amorphous Si81Y15Al4 oxynitride with 14% N was studied in an ML model of a learned potential, where its density ρ equals 2.8 g cm⁻³.
SrMgRu2O8 in P-3m1 was studied in ML-r2SCAN, where its incompressibility equals 58 GPa.
Within ML-HSE06, Mn8Ni5O16 in Pmmm is found to have an estimated VBM–CBM gap of 1.7 eV.
Within ML-r2SCAN, KLuBeS3 in Cmcm is found to have an isotopically pure average lattice thermal conductivity at 300 K (r2SCAN, BTE) of 2.4 W/mK.
RbWSbO6 in P-31c was studied in ML-r2SCAN, where its incompressibility equals 53 GPa.
The (111) surface of MgCr2O4 in Pnma (from the bulk band edges) was studied in ML-r2SCAN+U, where its ionization potential (IP) equals 6.1 eV.
Within ML-HSE06, As25Sb10Te65 glass (remark: a learned potential made the glass) is found to have an estimated electronic gap not counting tail states of 1.2 eV.
Within ML-r2SCAN with HSE06 band edges, nitrogen substituting for sulfur in Zn2SeS in P3m1 (at the allowed chemical potentials that minimize its formation energy) (remark: further charges may be stable) is found to have a defect formation energy with EF halfway between the VBM and CBM of 1.5 eV.